Estimated by a model fitted to DFT

- P6₃/mmc Zr₂InN(0001)/P6₃/mcm Ta₅N₆(0001): ML-estimated r²SCAN+rVV10 interface separation energy 2.56 J/m2
- Fm3̄m Cs₂SnCl₆(110)/I4̄2m Cu₂ZnSiTe₄(110): ML-estimated r²SCAN+rVV10 interface separation energy 0.2 J/m2